Output of a DFT surrogate for known or invented materials (not calculations):

Calculations on BaSr2ZnO4 [Cmcm, orthorhombic] with ML-hybrid DFT (HSE06) yield an optical dielectric constant of 3.56. Calculations on Ga3HO2S2 [C2, monoclinic] with ML-r²SCAN+rVV10 yield a heat of formation of -1.22 eV atom⁻¹. Calculations on non-crystalline GeSe (atomic ratio Ge:Se = 53:47) with ML-r²SCAN with HSE06's shift (remark: a learned potential made the glass; this method failed a lab check) yield an estimated optical gap E_opt from Tauc extrapolation of 0.72 eV. Calculations on Sc3AlB5 [R32, rhombohedral] with ML-DFT (PBEsol) yield an electron-phonon resistivity at 300 K of 12.3 micro-ohm cm. Calculations on the (310) surface of Sc2AgSe2 [P4/mbm] with ML-DFT (PBEsol) yield a vacuum work function of 3.64 eV. Calculations on Co and Si on each other's sites in CoSi [Pm-3m] (charge: 0) with ML-DFT (r2SCAN) yield an energy cost of swapping two nearby atoms of 2.50 eV. With an ML model of a learned potential, we obtain for non-crystalline GeSiTe (atomic ratio Ge:Si:Te = 16:6:78) a mass density (ρ) of 5.20 g/cm3. With ML-r²SCAN+rVV10 with HSE06 band edges, we obtain for the Bi(0001)–GeSe monolayer interface (remark: this method failed a lab check) an electron barrier height of 0.96 eV. Calculations on a (20-23) slab of Sr2IrSn2Sb3 [P-6m2, hexagonal] with ML-DFT (r2SCAN) yield a γ_surf of 0.58 J/m². Calculations on amorphous As32Ge16Te52 with ML-hybrid DFT (HSE06) (remark: a learned potential made the glass) yield an estimated band gap Eg excluding band-tail states of 1.37 eV. Calculations on a-NiWY (atomic ratio Ni:W:Y = 66:19:15) with ML-DFT (r2SCAN) (remark: a learned potential made the glass; the modulus is about 15% above a fully relaxed glass's) yield an elastic modulus of 111 GPa. Calculations on YMgPtZn [F-43m] with ML-DFT (r2SCAN) yield a heat of formation of -0.72 eV atom⁻¹. Calculations on beta-LiAlH4 with ML-DFT (r2SCAN) (remark: without LO-TO splitting) yield a maximum zone-center phonon frequency (no LO-TO splitting) of 1775 cm^-1. With ML-DFT (r2SCAN), we obtain for LiCuAl2S4 [I-4] (remark: without LO-TO splitting) a maximum zone-center phonon frequency (no LO-TO splitting) of 464 cm^-1. With ML-r²SCAN with HSE06 band edges, we obtain for a S-on-Br substitution in TbBi2O4Br [P4/mmm, tetragonal] (remark: further charges may be stable; 4f levels left out) a trap level Et − Ev (0/-1) of 0.98 eV. With ML-DFT (r2SCAN), we obtain for Ba2LaVO6 [P21/m, monoclinic] a static relative permittivity of 39.7.